Machine-learning estimates, not calculations

Crystal, System, Theory, Result
wurtzite GaN, Fe on Ga's site next to Hf on Ga's site, ML-HSE06, pair binding energy at total charge +1 0.09 eV
4H-SiC, substitutional Zn on the Si sublattice beside N at a C site, surrogate HSE06, "binding energy, neutral complex from neutral partners 3.99 eV"